Estimates from a network trained on simulations for possibly hypothetical materials (not simulated directly)

1. BiAlxY1−xO3 (x = 0.25)/BaTiO3 heterostructure, strained to NaTaO3 (001): an ML model of a dielectric-dependent hybrid with spin–orbit coupling (remark: this method failed a lab check) barrier height for holes going from the first layer to the second layer 0.92 eV
2. SrTlO3 (R-3, no. 148): ML-r2SCAN meta-GGA predicted VBM–CBM gap 0.72 eV
3. BaPaNbO6 (P-31c, no. 163): ML-r2SCAN meta-GGA shear elastic modulus 33.8 GPa
4. CoGa3 (Pnma), neutral Co vacancy, Co-rich: ML-r2SCAN meta-GGA formation energy 1.07 eV